Q: What does ML-DFT (r2SCAN) give for Y5GaSi2 in I4/mcm?
A: The predicted band gap is 0.00 eV.